Surrogate-model predictions

According to ML-estimated r2SCAN, interstitially diffusing Co [+1] in wurtzite ZnO has a rate-limiting migration barrier of 0.74 eV.
At the estimated r2SCAN level, Y on the Sc site paired with a Sc vacancy carrying total charge -3 in bixbyite Sc2O3 shows a rate-limiting migration barrier of 2.77 eV.